Every entry in this file is a machine-learned estimate of what the listed functional would return, not a calculated or measured result. Some random noise has been added.

For the Eb for neutral defects (positive if bound) of a fluorine–magnesium defect pair (F_{i}–Mg_{Ge}) in Ge, surrogate HSE06 hybrid DFT yields 1.5 eV.
With the surrogate HSE06 hybrid DFT functional, the sequential binding energy (energy with which the preformed neutral cluster holds one further neutral interstitial) for the Ta interstitial attached to a monovacancy with four Bi substituted in its first shell in diamond cubic Si works out to 0.68 eV.
For Ag(001) in contact with Al-terminated Ti2AlC(0001) across an interface containing F at 2.1 atoms per nm² (remark: this method has passed no lab check, and failed one on pairs that react), the separation energy per unit area (after relaxation, impurity kept on the side that minimizes the energy) at the surrogate r2SCAN+rVV10 level of theory is 1.8 J/m².
The value we adopt for the surrogate HSE06 hybrid DFT association energy for neutral defects (energy released on pairing) of Ru_Ga–Co_i in zinc-blende GaAs is 1.1 eV.
If you need the interfacial work of separation for Ni(111) in contact with Hf-terminated SrHfO3(010) across an interface containing an amount of N equivalent to 0.40 ML (remark: not checked against measurements), surrogate r2SCAN meta-GGA gives 0.7 J/m².
Within the surrogate HSE06 hybrid DFT approximation, the binding energy (positive if they attract) (between neutral defects) for the Sc_Ga–Sc_Ga complex in GaSb takes the value 0.78 eV.
In surrogate HSE06 hybrid DFT, the pairing energy for neutral defects (isolated defects minus complex) associated with an interstitial platinum atom complexed with a bromine atom occupying a carbon lattice site in 4H-SiC is 1.7 eV.
Estimated segregation energy (best interface site versus semiconductor bulk, negative values favour pile-up) for interstitial vanadium at the plane of contact between NiAl (CsCl type) and Ge(110) (remark: an idealized interface) (surrogate r2SCAN meta-GGA): -2.95 eV.
Property: binding energy of the complex (neutral pair from neutral constituents, energy released on pairing); system: Cu on B's site next to S on N's site in h-BN (P63/mmc); surrogate HSE06 hybrid DFT value: 6.04 eV.
Surrogate HSE06 hybrid DFT predicts the E_bind for neutral defects (isolated defects minus complex) for the P_Si-Li_Si associate in zinc-blende SiGe (F-43m, ordered arrangement of the alloy atoms) to be 1.57 eV.
